Values estimated by a neural network for known or invented materials:

## Au4Co2Ge3Zn3 [P2]
ML-r²SCAN results
predicted band gap: 0.00 eV

## Au10Co2Pt11Sc2 [P4/mmm]
ML-r²SCAN results
predicted band gap: 0.00 eV

## AgCsI2 [C2/c]
ML-r²SCAN results
predicted band gap: 3.07 eV

## Al14La6Mg4Rh3Ti4 [R3m]
ML-r²SCAN results
predicted band gap: 0.00 eV